# Machine-learning estimates for real and hypothetical materials (not first-principles results)

[ML-DFT (r2SCAN)] orthorhombic Y19Al2P7Se2S7 (Pnma, #62), (100) facet: E_vac − E_F = 3.1 eV
[ML-r²SCAN+rVV10] Na2NbSe2 (Pbam) (remark: without LO-TO splitting): highest-frequency Γ mode without LO–TO splitting = 280 cm-1